Learned estimates of DFT results for real and hypothetical materials.

We ran ML-r²SCAN on Sc6Ga2Sn4Ge4IrRh [P31m] and found that its elastic constant (C33) is 152 GPa.

We ran ML-r²SCAN on Zr3PtN [No. 221] and found that its mean sound speed is 3.46 km/s.

We ran ML-r²SCAN+rVV10 on C5H16F2O11S2Tc [P-1] and found that its hole density of states mass is 16.4 m_e.

When LaNaW2O8 [No. 12] is calculated with ML-r²SCAN, the hole Frohlich coupling is 6.2.